Rough figures, taken from calculations and perturbed at random.

Checked the approximate DFT (r2SCAN) change in the band offsets of Al0.25Ga0.75N relative to GaN for In in place of Al or Ga at the interface of Al0.25Ga0.75N on GaN(0001) (2.85×10¹⁴ per cm²) and got -0.1 eV.
Here the Ec − ε(2+/+) for the Ti-Zn pair (TiAl–ZnAl) in corundum (Al2O3) is given by approximate hybrid DFT (HSE06) as about 8.11 eV.
Approximate r²SCAN (VASP, relaxed, k points: 4, spin orbit: False) segregation energy relative to the bulk for a-Ti0.50(Si,Ge)0.50/Si0.5Ge0.5 interface model 2 with Sb_Ge in plane 5 (site 3, first shell of 2 Ge and 2 Si): -0.22 eV.
Property: conduction-band edge of ScNbO4 above that of Ca2Ta2O7; system: monoclinic ScNbO4(110)/cubic pyrochlore Ca2Ta2O7(110); approximate r²SCAN+rVV10 with HSE06 band edges value: -0.56 eV.
In approximate dielectric-dependent hybrid + SOC, the valence-band edge of Ca0.5Pb0.5HfO3 above that of Sr0.5Pb0.5SnO3 associated with Ca0.5Pb0.5HfO3/Sr0.5Pb0.5SnO3, pseudomorphic on Ca0.5Pb0.5HfO3(001) is about 0.65 eV.
For Ni on ZnO(0001) (remark: this method failed its lab check), we find the approximate r²SCAN with HSE06 band edges p-type barrier height to be about 1.69 eV.
Our approximate hybrid DFT (HSE06) estimate of the pair binding energy (energy cost of separating the pair) for F_C^{+} + N_C^{+} → (F_C–N_C)^{2+} for the F-N pair (FC–NC) in 4H-SiC is -0.01 eV.
Next is the B-vacancy pair (BC–VC) in 4H-SiC (remark: at or just beyond a band edge in HSE06), where approximate hybrid DFT (HSE06) puts the ε(-/2-) − Ev at about 3.25 eV.
If you need the conduction-band edge of PtS2 above that of ZrSeS for a PtS2/ZrSeS van der Waals heterostructure, approximate r²SCAN+rVV10 with HSE06 band edges gives about 0.24 eV.
For the ΔE_seg (bulk Ge → interface) of substitutional Pb on the Ge site at the GaAs/Ge(001) interface (2D concentration of 1.55×10¹⁴ atoms per cm²), approximate DFT (r2SCAN) yields about -0.2 eV.
Modelling the Si0.5Ge0.5/Si(111) heterostructure with an interfacial Ge or Si atom replaced by Pb (2D concentration of 1.95×10¹⁴ atoms per cm²) (remark: the alloy is an ordered stand-in) with approximate DFT (r2SCAN), one finds that the bulk-to-interface segregation energy ΔE_seg (Si0.5Ge0.5 bulk reference) is 0.0 eV.
Estimated n-type barrier height for an Os(0001)/BeO(11−20) stack (approximate r²SCAN+rVV10 with HSE06 band edges): about 5.0 eV.
The approximate hybrid DFT (HSE06) prediction for the pair binding energy (energy cost of separating the pair) for neutral defects of the Al-Mg pair (AlGa–MgZn) in InGaZnO4 (P2/m, No. 10, ordered arrangement of the alloy atoms) is about -0.34 eV.
The value we adopt for the approximate hybrid DFT (HSE06) pair binding energy (energy cost of separating the pair) for neutral defects of the Al-Zr pair (AlSi–ZrSi) in α-quartz SiO2 (P3_221, No. 154) is about 0.59 eV.
